ML-r2SCAN and r2SCAN+rVV10 predicts that Hf2BeCd2Co2S9 (#41) has a static dielectric constant of 13.1. ML-r2SCAN+rVV10 gives Cd3Si3Ag6Te8S4 (#33) a static dielectric constant of 10.9. ML-r2SCAN and r2SCAN+rVV10 predicts that meyerhofferite (CaB3O3(OH)5·H2O) has a static dielectric constant of 5.68. ML-r2SCAN predicts that SrCaPb2Se4O16 (Fmm2) has a static dielectric constant of 17.4. ML-r2SCAN+rVV10 gives InSnSiP (Pmn21) a static dielectric constant of 14.0. ML-r2SCAN and r2SCAN+rVV10 gives ZnGeTe3 (#148) a static dielectric constant of 21.9. ML-r2SCAN gives Ba7BeSn12O32 (#8) a static dielectric constant of 10.1. ML-r2SCAN gives Na2BSO4F3 (#2) a static dielectric constant of 4.83.